Surrogate-model predictions

We ran ML-predicted r²SCAN+rVV10 on I4/m Nb5Se4(110) on P63/mmc Sr(10-10) and found that its work of separation (WoS) is 1.4 J m-2.
We ran ML-predicted r²SCAN+rVV10 on P63/mmc Sr(0001) on I-4 Ni3P(110) and found that its work of separation (WoS) is 2.1 J m-2.
We ran ML-predicted r²SCAN+rVV10 on MgCu2 (111) (Fd-3m) on top of Cr (111) (Im-3m) and found that its work of separation (WoS) is 3.2 J m-2.
When Fm-3m Pb(100) on P-3m1 CaMg2N2(10-11) is calculated with ML-predicted r²SCAN+rVV10 (remark: this method failed a lab check: work of separation), the work of separation (WoS) is 0.7 J m-2.
When GdSb (100) (Fm-3m) on top of W (110) (Im-3m) is calculated with ML-predicted r²SCAN+rVV10, the work of separation (WoS) is 3.1 J m-2.
We ran ML-predicted r²SCAN+rVV10 on Sr3Sn2O7 (100) (Cmcm) on top of AgIn5Se8 (001) (P-42m) and found that its work of separation (WoS) is 0.6 J m-2.
When Zr2Si (001) (I4/mcm) on top of HfRu (100) (Pm-3m) is calculated with ML-predicted r²SCAN+rVV10, the work of separation (WoS) is 5.7 J m-2.
When Nb5Se4 (110) (I4/m) on top of Pt2Ge (10-10) (P-62m) is calculated with ML-predicted r²SCAN+rVV10, the work of separation (WoS) is 1.8 J m-2.
We ran ML-predicted r²SCAN+rVV10 on Hf5Si3 (10-10) (P6_3/mcm) on top of HfSi (001) (Pnma) and found that its work of separation (WoS) is 3.4 J m-2.
When Mo2C (010) (Pbcn) on top of AgI (111)B (F-43m) is calculated with ML-predicted r²SCAN+rVV10 (remark: this method failed a lab check: work of separation), the work of separation (WoS) is 1.8 J m-2.
When F-43m GaAs(111)A on Amm2 La4O4Se3(100) is calculated with ML-predicted r²SCAN+rVV10, the work of separation (WoS) is 0.6 J m-2.
We ran ML-predicted r²SCAN+rVV10 on Pnma PtSi(100) on I4/mmm WSi2(101) and found that its work of separation (WoS) is 3.1 J m-2.
We ran ML-predicted r²SCAN+rVV10 on SiO2 (100) (P4_12_12) on top of AlF3 (10-14) (R-3c) and found that its work of separation (WoS) is 2.5 J m-2.
We ran ML-predicted r²SCAN+rVV10 on P-3m1 PdTe2(0001) on R3c BaB2O4(11-20) (remark: this method failed a lab check: work of separation) and found that its work of separation (WoS) is 0.4 J m-2.
When R-3c Ga2O3(0001) on Cmc21 Si2N2O(010) is calculated with ML-predicted r²SCAN+rVV10, the work of separation (WoS) is 2.6 J m-2.
When Sn (100) (I4_1/amd) on top of RbO (001) (Immm) is calculated with ML-predicted r²SCAN+rVV10 (remark: this method failed a lab check: work of separation), the work of separation (WoS) is 0.3 J m-2.